Estimates for ideal, clean interfaces

surrogate r2SCAN+rVV10 run on Ti₃Al(0001)/Zr₃AlN(001) interface finished: work of separation (WoS) = 3.36 J/m²
surrogate r2SCAN+rVV10 run on V₂MoO₈(010)/cubic ZrO₂(110) interface finished: work of separation (WoS) = 1.41 J/m²
surrogate r2SCAN+rVV10 run on hexagonal MoTe₂(0001)/CaCrO₄(100) interface finished: work of separation (WoS) = 0.33 J/m²
surrogate r2SCAN+rVV10 run on KLaO₂(10-14)/NaRhO₂(0001) interface finished: work of separation (WoS) = 0.65 J/m²
surrogate r2SCAN+rVV10 run on Pd₂Si(11-21)/PdTe₂(0001) interface finished: work of separation (WoS) = 1.3 J/m²
surrogate r2SCAN+rVV10 run on Ti₂InN(0001)/β-Co(100) interface finished: work of separation (WoS) = 5.32 J/m²
surrogate r2SCAN+rVV10 run on RbSmS₂(10-14)/KHoS₂(10-14) interface finished: work of separation (WoS) = 1.07 J/m²
surrogate r2SCAN+rVV10 run on Mo₂C(010)/InGaAs₂(112) [zincblende (110)] interface (remark: this method failed a lab check: work of separation) finished: work of separation (WoS) = 2.34 J/m²